A machine-learned model estimated all of the following values to approximate the stated functional; they are not calculations or measurements. Some random noise has been added.

As for the Cl_i defect at the boundary between Si(110) and a film of NiAl (CsCl type) (remark: an idealized interface), the best-site segregation energy (interface minus semiconductor interior) with ML-r2SCAN comes out at about -1.88 eV.
Density functional theory with ML-r2SCAN puts the dopant segregation energy (best interface site relative to the semiconductor interior, negative if the interface is preferred) for a single vanadium interstitial at the interface of Si(001) with an overlayer of V3Ge (remark: an idealized interface) at -2.7 eV.
For Ta(110) on BaO(110) (rock salt structure) with H at a coverage of 0.82 ML trapped beneath the film (remark: not checked against measurements), the work of separation (relaxed separated slabs minus the joined interface, per unit area, with the impurity on its preferred side) at the ML-r2SCAN level of theory is 0.85 J/m2.
When a single C interstitial and one Li atom in an interstitial position on neighbouring sites in Si (Fd-3m) is treated with ML-HSE06, the association energy (energy released on pairing, with all species neutral) is about 1.16 eV.
[ML-HSE06] The binding energy (separated minus paired, all defects neutral) for a defect pair in monoclinic HfO2 with a single As atom replacing O next to one Ca atom in place of a host Hf atom is about 2.3 eV.
The ML-r2SCAN result for the interface segregation energy of the Sc interstitial at the amorphous Ga0.9Al0.1O1.5/Si(001) interface (remark: an idealized interface; a learned potential made the glass) is -4.1 eV.
The ML-r2SCAN functional places the interfacial work of separation (both surfaces relaxed, impurity retained by the one that binds it more strongly) for the Cu(111)/Mo2N(001) (anti-anatase structure) stack with B at an areal density of 8.3 nm^-2 between the layers (remark: not checked against measurements) at 2.5 J/m².
